These calculated values have been blurred a little, so none is exact.

Here the complex binding energy for (Ca_Hf–Ti_Hf)[0] formed from Ca_Hf[0] + Ti_Hf[0] (positive = bound) for a Ca atom occupying a Hf lattice site next to a Ti atom occupying a Hf lattice site in monoclinic HfO2 (P21/c) (remark: the host may rearrange around Ca_Hf–Ti_Hf(0); the host may rearrange around Ca_Hf(0)) is given by approximate HSE06 hybrid DFT as about 0.3 eV.
The complex binding energy for Fermi level in the middle of the gap (positive = bound) for a Hf atom occupying an Al lattice site next to a H interstitial defect in theta-Al2O3, according to approximate HSE06 hybrid DFT, is -0.5 eV.
For an O-site vacancy next to a H interstitial defect in monoclinic ZrO2, approximate PBE0 gives the complex binding energy for (V_O–H_i)[2−] formed from V_O[−] + H_i[−] (positive = bound) as about 0.6 eV.
Result for a Ga atom occupying an Al lattice site next to a H interstitial defect in corundum (Al2O3) (remark: Ga_Al–H_i(-3) has rearranged away from the named sites; some electrons of Ga_Al–H_i(-3) may be the host's own; some electrons of Ga_Al(-2) may be the host's own), approximate r2SCAN meta-GGA level, complex binding energy for (Ga_Al–H_i)[3−] formed from Ga_Al[2−] + H_i[−] (positive = bound): 0.4 eV.
The predicted complex binding energy for (F_O–H_i)[−] formed from F_O[0] + H_i[−] (positive = bound) for a F atom occupying an O lattice site next to a H interstitial defect in cubic Y2O3 (Ia-3), using approximate PBE0, is about 0.4 eV.
The short answer is that the approximate r2SCAN meta-GGA complex binding energy for (Ca_Zr–N_O)[+] formed from Ca_Zr[2−] + N_O[3+] (positive = bound) for a Ca atom occupying a Zr lattice site next to a N atom occupying an O lattice site in monoclinic ZrO2 (remark: the host may rearrange around N_O(+3)) is about 2.13 eV.
If you need the complex binding energy for (C_O–F_O)[0] formed from C_O[−] + F_O[+] (positive = bound) for a C atom occupying an O lattice site next to a F atom occupying an O lattice site in alpha-Al2O3 (R-3c), approximate PBE0 gives 1.06 eV.
Based on approximate r2SCAN meta-GGA, the complex binding energy for (Hf_In–V_O)[+] formed from Hf_In[+] + V_O[0] (positive = bound) for a Hf atom occupying an In lattice site next to an O-site vacancy in InGaZnO4 (P2/m, ordered alloy) is estimated at -0.40 eV.
This section concerns a Ge atom occupying an In lattice site next to a Sn atom occupying an In lattice site in bixbyite In2O3 (Ia-3), whose complex binding energy for (Ge_In–Sn_In)[2+] formed from Ge_In[+] + Sn_In[+] (positive = bound) in approximate r2SCAN meta-GGA is about -0.46 eV.
Within the approximate r2SCAN meta-GGA approximation, the complex binding energy for (Cl_O–Ta_Zr)[2+] formed from Cl_O[+] + Ta_Zr[+] (positive = bound) for a Cl atom occupying an O lattice site next to a Ta atom occupying a Zr lattice site in m-ZrO2 takes the value about -0.31 eV.
For In on Si's site next to S on Si's site in diamond cubic Si (Fd-3m), the complex binding energy for (In_Si–S_Si)[0] formed from In_Si[−] + S_Si[+] (positive = bound) at the approximate r2SCAN meta-GGA level of theory is about 1.55 eV.
Approximate HSE06 hybrid DFT predicts the complex binding energy for (La_Zr–V_O)[0] formed from La_Zr[−] + V_O[+] (positive = bound) for a La atom occupying a Zr lattice site next to an O-site vacancy in monoclinic ZrO2 (P21/c) to be 0.98 eV.
In approximate PBE0, the complex binding energy for (S_O–V_O)[4+] formed from S_O[2+] + V_O[2+] (positive = bound) associated with S on O's site next to a vacancy of O in β-Ga2O3 (C2/m) is about -0.33 eV.
With the approximate r2SCAN meta-GGA functional, the complex binding energy for (N_O–Zr_La)[2−] formed from N_O[−] + Zr_La[−] (positive = bound) for a N atom occupying an O lattice site next to a Zr atom occupying a La lattice site in hexagonal La2O3 (P-3m1) works out to about 0.38 eV.
According to approximate HSE06 hybrid DFT, the complex binding energy for (N_O–V_O)[2+] formed from N_O[0] + V_O[2+] (positive = bound) for a N atom occupying an O lattice site next to an O-site vacancy in zircon (ZrSiO4) equals 0.47 eV.
For a S atom occupying an As lattice site next to a Si atom occupying an In lattice site in CuAu-I ordered InGaAs2 (P-4m2, ordered alloy), the approximate HSE06 hybrid DFT complex binding energy for Fermi level at the valence band maximum (positive = bound) is about -0.56 eV.
Going by approximate r2SCAN meta-GGA, the complex binding energy for (H_i–O_i)[2+] formed from H_i[+] + O_i[+] (positive = bound) for a H interstitial defect next to an O self-interstitial in A-type La2O3 should be -0.43 eV.
